# Properties predicted by machine learning for known or invented materials (not first-principles results)

triclinic S14H14ClN (P-1) by ML-DFT-HSE06 -> estimated E_g 3.73 eV
monoclinic Sr5SnO6 (C2/m) by ML-DFT-HSE06 -> estimated E_g 3.39 eV